Surrogate-model predictions for possibly hypothetical materials (not simulated directly).

We ran ML-r²SCAN+rVV10 on Cd(0001) on ZrSi(111) (remark: this method failed a lab check) and found that its interface separation energy is 1.51 J/m2. When Cd(0001) on HfC(110) is calculated with ML-r²SCAN+rVV10 (remark: this method failed a lab check), the interface separation energy is 2.47 J/m2. We ran ML-r²SCAN+rVV10 on Sr(111) on CuAlO₂(011̄2) (remark: this method failed a lab check) and found that its interface separation energy is 1.26 J/m2. We ran ML-r²SCAN+rVV10 on Pt(001) on Sr-ended SrMoO3(001) (cubic perovskite structure) (remark: this method failed a lab check) and found that its interface separation energy is 2.02 J/m2. When Au(111) on TiAl-terminated Ti₃AlC(111) is calculated with ML-r²SCAN+rVV10 (remark: this method failed a lab check), the interface separation energy is 3.99 J/m2. When TiAl(101) on YPO4(100) (zircon structure) is calculated with ML-r²SCAN+rVV10 (remark: this method failed a lab check), the interface separation energy is 0.94 J/m2. We ran ML-r²SCAN+rVV10 on CuPd(110) on Al-terminated Ti₂AlN(0001) (remark: this method failed a lab check) and found that its interface separation energy is 3.97 J/m2. When Ba(110) on tungsten carbide-structured TaN(101̄0) is calculated with ML-r²SCAN+rVV10 (remark: this method failed a lab check), the interface separation energy is 1.73 J/m2. When Pt₃Sn(111) on AlF₃(101̄0) is calculated with ML-r²SCAN+rVV10 (remark: this method failed a lab check), the interface separation energy is 0.23 J/m2. We ran ML-r²SCAN+rVV10 on Sb(0001) on Ta₃N₅(110) (remark: this method failed a lab check) and found that its interface separation energy is 0.48 J/m2. When Sr(111) on LiYF₄(112) is calculated with ML-r²SCAN+rVV10 (remark: this method failed a lab check), the interface separation energy is 0.52 J/m2. We ran ML-r²SCAN+rVV10 on Ir(001) on BaWO₄(101) (remark: this method failed a lab check) and found that its interface separation energy is 0.77 J/m2. We ran ML-r²SCAN+rVV10 on Mo(110) on OsB2(110) (ruthenium diboride structure) (remark: this method failed a lab check) and found that its interface separation energy is 5.01 J/m2. When Cd(0001) on β-gallia-structured Al₂O₃(100) is calculated with ML-r²SCAN+rVV10 (remark: this method failed a lab check), the interface separation energy is 0.40 J/m2. We ran ML-r²SCAN+rVV10 on Sr(111) on Pt₂Si(101) (remark: this method failed a lab check) and found that its interface separation energy is 2.51 J/m2. We ran ML-r²SCAN+rVV10 on La(111) on Si-terminated V₃Si(111) (remark: this method failed a lab check) and found that its interface separation energy is 2.80 J/m2. We ran ML-r²SCAN+rVV10 on Rh(111) on C-terminated W₂C(110) (remark: this method failed a lab check) and found that its interface separation energy is 4.05 J/m2. We ran ML-r²SCAN+rVV10 on Cu₃Au(111) on Mo-terminated Mo₃Si(001) (remark: this method failed a lab check) and found that its interface separation energy is 3.23 J/m2. When Bi(0001) on PdSi(111) (MnP structure) is calculated with ML-r²SCAN+rVV10 (remark: this method failed a lab check), the interface separation energy is 0.98 J/m2. When TiN(001) on Ti-terminated Ti₂AlC(0001) is calculated with ML-r²SCAN+rVV10 (remark: this method failed a lab check), the interface separation energy is 2.97 J/m2. We ran ML-r²SCAN+rVV10 on Ni(111) on N-terminated Ta₂N(0001) (remark: this method failed a lab check) and found that its interface separation energy is 2.76 J/m2. We ran ML-r²SCAN+rVV10 on Nb(110) on TiSi2(001) (C49 structure) (remark: this method failed a lab check) and found that its interface separation energy is 4.19 J/m2. When V(110) on SrMoO₄(112) is calculated with ML-r²SCAN+rVV10 (remark: this method failed a lab check), the interface separation energy is 2.26 J/m2. When Ga(010) on SnO2-terminated BaSnO₃(001) is calculated with ML-r²SCAN+rVV10 (remark: this method failed a lab check), the interface separation energy is 1.51 J/m2.